compound & functional & remark & εs \\
\hline
amorphous In54Ga18Ag14Nb14 oxide & ML-r2SCAN meta-GGA & a learned potential made the glass & 17.6 \\
glassy Al–La–O–N (24.7 at.% Al, 16.5 at.% La, 52.9 at.% O and 5.9 at.% N) & ML-r2SCAN meta-GGA & a learned potential made the glass & 15.9 \\
glassy GeSeS (atomic ratio Ge:Se:S = 5:23:72) & ML-r2SCAN meta-GGA & a learned potential made the glass & 5.25 \\
glassy In–Ga–Zr–Sr–O (17.1 at.% In, 13.1 at.% Ga, 5.2 at.% Zr, 4.4 at.% Sr and 60.2 at.% O) & ML-r2SCAN meta-GGA & a learned potential made the glass & 15.1 \\
glassy Si–Al–Ta–Hf–O–N (18.5 at.% Si, 13 at.% Al, 5.1 at.% Ta, 2.8 at.% Hf, 32.8 at.% O and 27.9 at.% N) & ML-r2SCAN meta-GGA & a learned potential made the glass & 10.2 \\
glassy Si–P–O–N (25 at.% Si, 8.8 at.% P, 54.2 at.% O and 11.9 at.% N) & ML-r2SCAN meta-GGA & a learned potential made the glass & 4.60 \\
glassy Al–Hf–Mg–O (14.8 at.% Al, 14.8 at.% Hf, 9.3 at.% Mg and 61.1 at.% O) & ML-r2SCAN meta-GGA & a learned potential made the glass & 13.3 \\
glassy SiAsSe (atomic ratio Si:As:Se = 10:39:51) & ML-r2SCAN meta-GGA & a learned potential made the glass & 9.4 \\